formula & theory & remark & work of separation [J/m²] \\
\hline
Sb(0001) on NiSi2(110) (fluorite structure) & ML-r2SCAN+rVV10 & this method failed a lab check & 0.74 \\